Output of a DFT surrogate for known or invented materials (not calculations)

Calculations on Al0.5625Ga0.4375As0.5625P0.4375/In0.5Ga0.5As0.125P0.875 on GaAs(001) with ML-HSE06+SOC (remark: this method failed a lab check) yield a conduction band offset of In0.5Ga0.5As0.125P0.875 with respect to Al0.5625Ga0.4375As0.5625P0.4375 of -0.04 eV.

With ML-HSE06+SOC, we obtain for an In0.5Ga0.5P/Si0.4375Ge0.4375Sn0.125 heterostructure grown on Al0.125Ga0.875P(001) (remark: this method failed a lab check) a conduction band offset of Si0.4375Ge0.4375Sn0.125 with respect to In0.5Ga0.5P of -0.45 eV.